Machine-learning estimates, not calculations

Q: What does ML-predicted r2SCAN+rVV10 give for P63/mmc Hf(10-11) on I4/mcm Mo5Ge3(101)?
A: The interface separation energy is 4.2 J/m^2.

Task: estimate the ML-predicted r2SCAN+rVV10 result for tetragonal copper gallium diselenide (101) grown on half-Heusler niobium iron antimonide (110).
Answer: interface separation energy 1.7 J/m^2

Q: What does ML-predicted r2SCAN+rVV10 give for tetragonal dinickel boride (101) grown on body-centered cubic tantalum(111)?
A: The interface separation energy is 5.1 J/m^2.

Q: What does ML-predicted r2SCAN+rVV10 give for P63/mmc Ti2AlC(0001) on P6/mmm NbAu2(11-20)?
A: The interface separation energy is 4.8 J/m^2.

Q: What does ML-predicted r2SCAN+rVV10 give for cubic germanium(110) grown on tetragonal Ba2ZnN2(001)?
A: The interface separation energy is 1 J/m^2.

Task: estimate the ML-predicted r2SCAN+rVV10 result for face-centered cubic aluminum(110) grown on antifluorite diiridium phosphide (111).
Answer: interface separation energy 3.6 J/m^2

Q: What does ML-predicted r2SCAN+rVV10 give for B1 lithium fluoride (100) grown on hexagonal indium nitride (11-20)?
A: The interface separation energy is 0.5 J/m^2.

Task: estimate the ML-predicted r2SCAN+rVV10 result for P63/mmc SrAgP(0001) on Pnma LaAsTe(001).
Answer: interface separation energy 1.7 J/m^2

Task: estimate the ML-predicted r2SCAN+rVV10 result for Pm-3m VRh3(110) on P6/mmm NdGa2(0001).
Answer: interface separation energy 4.2 J/m^2

Q: What does ML-predicted r2SCAN+rVV10 give for orthorhombic Rb2Se3(110) grown on trigonal neodymium oxyselenide (0001)?
A: The interface separation energy is 0.6 J/m^2.

Q: What does ML-predicted r2SCAN+rVV10 give for tetragonal ditantalum silicide (112) grown on CaCu5-type YCo5(0001)?
A: The interface separation energy is 5.5 J/m^2.

Q: What does ML-predicted r2SCAN+rVV10 give for P6/mmm NbAu2(10-10) on P63mc PbI2(0001) (remark: this method failed a lab check: work of separation)?
A: The interface separation energy is 1 J/m^2.

Task: estimate the ML-predicted r2SCAN+rVV10 result for P4/mmm FePd(101) on Pm-3m TmMg(100).
Answer: interface separation energy 3.2 J/m^2

Task: estimate the ML-predicted r2SCAN+rVV10 result for orthorhombic scandium digermanide (001) grown on trigonal BaMg2Sb2(10-11) (remark: this method failed a lab check: work of separation).
Answer: interface separation energy 0.9 J/m^2

Q: What does ML-predicted r2SCAN+rVV10 give for C2/m NbSb2(20-1) on Fm-3m Fe3Al(100)?
A: The interface separation energy is 2.6 J/m^2.

Q: What does ML-predicted r2SCAN+rVV10 give for tetragonal dihafnium silicide (001) grown on γ-Ni(111)?
A: The interface separation energy is 4.7 J/m^2.